# Neural-network predictions for materials that may not exist (not simulated directly)

Cu-Rh-Pd compound Cu₇Rh₂Pd (space group P4/mmm) by ML-r²SCAN -> K0 181 GPa